ML estimates for materials that may not exist (not calculations):

Q: What does ML-r²SCAN give for LaNiHO in P4/nmm?
A: The vibrational zero-point energy is 74.5 meV atom⁻¹.

Task: estimate the ML-r²SCAN result for BaMnO₈Se₂ in P-1.
Answer: vibrational zero-point energy 67.9 meV atom⁻¹

Q: What does ML-r2SCAN+rVV10 give for CdIn₄Sb₄Se in R3m?
A: The vibrational zero-point energy is 21.7 meV atom⁻¹.

Q: What does ML-r²SCAN give for Sc8C5 in R-3m?
A: The vibrational zero-point energy is 61.0 meV atom⁻¹.